A fitted model's guesses for possibly hypothetical materials (not calculations).

ML-DFT-r2SCAN gives Y4Ni2AlGe4 [C2/m, monoclinic] a single-crystal elastic constant C13 of 46 GPa. ML-DFT-r2SCAN gives HoCrB4 [Pbam] a single-crystal elastic constant C13 of 79 GPa. ML-DFT-r2SCAN predicts that SrSeO3 [P21/c] has a single-crystal elastic constant C13 of 33 GPa. ML-r2SCAN+rVV10 gives ScP2Se6 [R3, rhombohedral] a single-crystal elastic constant C13 of 9 GPa. ML-DFT-r2SCAN predicts that La2Nb3Co2Ag4Ru3 [Pmmm, orthorhombic] has a single-crystal elastic constant C13 of 88 GPa. ML-DFT-r2SCAN gives Ho2Mo2C3 [C2/m, monoclinic] a single-crystal elastic constant C13 of 111 GPa. ML-DFT-r2SCAN predicts that NiCu8 [I4/mmm, tetragonal] has a single-crystal elastic constant C13 of 150 GPa. ML-DFT-r2SCAN predicts that TaYPt [Pnma, orthorhombic] has a single-crystal elastic constant C13 of 99 GPa. ML-DFT-r2SCAN predicts that Y3NiAu2Al3 [P-62m, hexagonal] has a single-crystal elastic constant C13 of 92 GPa. ML-r2SCAN+U predicts that Co2ScSnO6 [R3, rhombohedral] has a single-crystal elastic constant C13 of 131 GPa. ML-DFT-r2SCAN predicts that DyRu2Ge2 [R-3m, rhombohedral] has a single-crystal elastic constant C13 of 100 GPa. ML-DFT-r2SCAN gives Zr2NiGa3 [P-4m2, tetragonal] a single-crystal elastic constant C13 of 83 GPa. ML-DFT-r2SCAN gives Ba3Sr2Ta2In4Pd2 [P-6m2, hexagonal] a single-crystal elastic constant C13 of 21 GPa. ML-DFT-r2SCAN predicts that Zr3W2Mo4 [P-3m1, trigonal] has a single-crystal elastic constant C13 of 153 GPa. ML-r2SCAN+U gives CaCoAlO4 [Imma, orthorhombic] a single-crystal elastic constant C13 of 132 GPa. ML-r2SCAN+rVV10 predicts that VMoSe4 [P-6m2, hexagonal] has a single-crystal elastic constant C13 of 12 GPa.